an ML model of a learned potential predicts that non-crystalline Sb13Si9Se78 has a density of 4.26 g/cm³. ML-r2SCAN and r2SCAN+rVV10 predicts that Ba2 Ca1 S4 Sn1 (space group #10) has an electronic permittivity of 5.96. ML-DFT (r2SCAN) gives Ac1 Ag1 O2(10-10) surface (space group #194) an ionization energy of 4.75 eV. an ML model of the study of adsorption in HSE06 (starting from r2SCAN+rVV10's structures) gives ordered FeGa1.5Al2.5(10-2) surface (space group #4) an adsorption energy of C by HSE06 of 2.19 eV. ML-RPBE gives Ca1 Pd2 Pt3(11-20) surface (space group #191) an adsorption energy of CO by RPBE of -1.79 eV. ML-r2SCAN+rVV10 predicts that O5 Pb1 Ti2 (space group #14) has a shear modulus of 45.6 GPa. ML-DFT (r2SCAN) gives C4 Er2 Fe1 (space group #72) a plasma frequency of 0.69 eV. ML-DFT (r2SCAN) gives Pd4 Si4 Sr3 (space group #71) a shear modulus of 35.7 GPa.